crystal  theory  remark  predicted Tauc gap [eV]
amorphous 24.8Al₂O₃·46.7HfO₂·21.2Nb₂O₅·7.3SiO₂  ML-r2SCAN with HSE06's shift  a learned potential made the glass; this method failed a lab check  4.42
a-Hf₀.₅₁La₀.₄₅Si₀.₀₄O₁.₀₈N₀.₄₆₃  ML-r2SCAN with HSE06's shift  a learned potential made the glass; this method failed a lab check  3.57
amorphous Si60B20Al20 oxynitride with 41% N  ML-r2SCAN with HSE06's shift  a learned potential made the glass; this method failed a lab check  5.32
amorphous Al66Hf30La4 oxide  ML-r2SCAN with HSE06's shift  a learned potential made the glass; this method failed a lab check  5.94
amorphous 67.5SiO₂·24.5Al₂O₃·7.9Y₂O₃  ML-r2SCAN with HSE06's shift  a learned potential made the glass; this method failed a lab check  6.49
amorphous Sn71Si24Zn5 oxide  ML-r2SCAN with HSE06's shift  a learned potential made the glass; this method failed a lab check  2.76
amorphous 68.1Ta₂O₅·31.9TiO₂  ML-r2SCAN with HSE06's shift  a learned potential made the glass; this method failed a lab check  4.44
amorphous 56.7Al₂O₃·33.3SiO₂·10Nb₂O₅  ML-r2SCAN with HSE06's shift  a learned potential made the glass; this method failed a lab check  4.57
amorphous 85MgO·15SiO₂  ML-r2SCAN with HSE06's shift  a learned potential made the glass; this method failed a lab check  4.68
a-Ge₃₀Si₉As₃₈S₂₃  ML-r2SCAN with HSE06's shift  a learned potential made the glass; this method failed a lab check  0.80
a-Si₀.₅₈Al₀.₄₂O₁.₀₄₉N₀.₄₉₄  ML-r2SCAN with HSE06's shift  a learned potential made the glass; this method failed a lab check  5.44
amorphous Nb35As14P15Te36  ML-r2SCAN with HSE06's shift  a learned potential made the glass; this method failed a lab check  1.47
amorphous Ge6Si8S86  ML-r2SCAN with HSE06's shift  a learned potential made the glass; this method failed a lab check  2.47
amorphous 50.4Ta₂O₅·33.1SiO₂·16.5TiO₂  ML-r2SCAN with HSE06's shift  a learned potential made the glass; this method failed a lab check  4.61
amorphous 71.8SiO₂·17.3Y₂O₃·10.9B₂O₃  ML-r2SCAN with HSE06's shift  a learned potential made the glass; this method failed a lab check  6.62
amorphous 56B₂O₃·16.4Al₂O₃·15.5SiO₂·12.1MgO  ML-r2SCAN with HSE06's shift  a learned potential made the glass; this method failed a lab check  7.32